tetragonal Ni$_4$Rh$_3$Mg$_2$Cd$_3$ (P4/mmm, #123)
functional: ML-DFT-r2SCAN
absolute spin polarisation at the Fermi level: 22.9 %

orthorhombic BaZnZr$_2$N$_4$ (Cmcm, #63)
functional: ML-DFT-r2SCAN
estimated derivative of the band gap with respect to ln V: 2.14 eV

orthorhombic Al$_{12}$V$_5$Zn$_8$Ir$_{25}$ (Cmm2, #35)
functional: ML-DFT-r2SCAN
ρλ along the most favorable axis: 24.0 ×10⁻¹⁶ Ω m²

Ba8NaLiAu2O12 (Pbcm)
functional: ML-DFT-r2SCAN
E$_b$ (hole polaron): 210 meV

tetragonal ZrPd$_9$Pt$_2$ (P4/mmm, #123)
functional: ML-DFT-r2SCAN
estimated SOC-corrected band gap: 0.00 eV

monoclinic Mg$_2$HgZn$_2$S$_5$ (C2, #5)
functional: ML-r2SCAN+rVV10 and PBEsol+U
magnitude of the piezoelectric charge constant under hydrostatic pressure: 0.28 pC/N

trigonal CaPdSO$_6$ (P312, #149)
functional: ML-DFT-r2SCAN
magnitude of the piezoelectric charge constant under hydrostatic pressure: 0.00 pC/N

monoclinic Cu$_2$P$_2$S$_6$ (P2$_1$/c, #14)
functional: ML-r2SCAN shifted to the HSE06 gap
energy at which direct absorption first reaches 10 per micrometre: 3.17 eV

orthorhombic Cu$_5$BeSi (Cmcm, #63)
functional: ML-DFT-r2SCAN
root mean square (RMS) electron velocity on the Fermi surface: 7.70 ×10⁵ m/s

triclinic C$_{15}$H$_{15}$AuO$_5$ (P$\bar{1}$, #2)
functional: ML-r2SCAN+rVV10 shifted to the HSE06 gap
n(589 nm): 1.94

tetragonal Fe$_7$Si (P4/mmm, #123)
functional: ML-DFT-r2SCAN
E: 191 GPa

TaSb$_2$(20$\bar{1}$) grown on TiO$_2$(100) (P4$_2$/mnm)
functional: ML-r2SCAN+rVV10
interface dipole (ID): -0.64 eV